# ML estimates for known or invented materials

ML-r²SCAN, without spin-orbit coupling, over all directions run on TiSnO4 (I4_1/a, #88) finished: CBM effective mass = 1.5 m0